ML-DFT (r2SCAN) gives MgInAlS₄ in Imma, #74 an electron mass (along c) of 0.37 m_e. ML-r2SCAN+U gives MnPuCl₆ in C2/m, #12 an electron mass (along c) of 6.2 m_e. ML-r2SCAN+U gives MgMoO₄ (magnesium molybdate) in C2/m, #12 an electron mass (along c) of 4.7 m_e. ML-r2SCAN+rVV10 gives HoGaCoBr₈ in R3̄, #148 an electron mass (along c) of 18.3 m_e. ML-r2SCAN+rVV10 predicts that Sr₆N₃Br₂Cl in P3̄m1, #164 has an electron mass (along c) of 0.74 m_e. ML-r2SCAN+rVV10 predicts that CsTh₂Sb₃ in P2₁/m, #11 has an electron mass (along c) of 0.76 m_e. ML-DFT (r2SCAN) gives Ag₃Ga₂(PO₄)₃ in P2₁/m, #11 an electron mass (along c) of 0.45 m_e. ML-DFT (r2SCAN) gives Cu17Ba7O24 in Pmm2 an electron mass (along c) of 10.2 m_e. ML-r2SCAN+rVV10 predicts that BiAlSeS₂ in P2₁/m, #11 has an electron mass (along c) of 1.09 m_e. ML-r2SCAN+rVV10 gives SbGaSe4 in P-42c an electron mass (along c) of 0.44 m_e. ML-DFT (r2SCAN) gives Li4Lu4Pt2O9 in P21 an electron mass (along c) of 4.6 m_e. ML-r2SCAN+rVV10 predicts that MnC4N3H5Br2 in P21/m has an electron mass (along c) of 4.9 m_e. ML-DFT (r2SCAN) gives CaSi₄O₉ in Pnna, #52 an electron mass (along c) of 0.51 m_e. ML-r2SCAN+U predicts that CuRuFeO4 in Imma has an electron mass (along c) of 3.2 m_e. ML-r2SCAN+rVV10 predicts that P₆H₄N₂O in P2₁/c, #14 has an electron mass (along c) of 1.74 m_e. ML-r2SCAN+rVV10 predicts that Li5NbP2S4Cl12 in R-3m has an electron mass (along c) of 4.8 m_e.